Machine-learning estimates, not calculations

[surrogate r²SCAN+rVV10] hexagonal Zn (10-10)/hexagonal BeO (0001)B stack (remark: this method failed a lab check: work of separation): ideal work of separation = 0.94 J m⁻²
[surrogate r²SCAN+rVV10] Fm-3m Pd(110) on P63/mmc Ru(10-10): ideal work of separation = 4.13 J m⁻²
[surrogate r²SCAN+rVV10] Ce (001)/Ni2B (101) (CuAl2 structure) (remark: this method has passed no lab check, and failed one on pairs that react): ideal work of separation = 3.9 J m⁻²
[surrogate r²SCAN+rVV10] orthorhombic Cu3Sn (100)/tetragonal FePt (101) stack: ideal work of separation = 3.31 J m⁻²
[surrogate r²SCAN+rVV10] rhombohedral Bi (0001)/cubic Fe (110) stack: ideal work of separation = 1.72 J m⁻²
[surrogate r²SCAN+rVV10] Sb (0001)/HfSi (111) (FeB structure) (remark: this method has passed no lab check, and failed one on pairs that react): ideal work of separation = 1.08 J m⁻²
[surrogate r²SCAN+rVV10] cubic SrTl (100)/tetragonal CdAs2 (100) stack (remark: this method failed a lab check: work of separation): ideal work of separation = 1.63 J m⁻²
[surrogate r²SCAN+rVV10] Cmcm ZrSi2(010) on Fd-3m Bi2Ru2O7(100): ideal work of separation = 3.58 J m⁻²